formula, space group, functional, remark, highest Γ-point phonon frequency [cm^-1]
Ba5Ho2CoWO12, #225, ML-r2SCAN, without LO-TO splitting, 775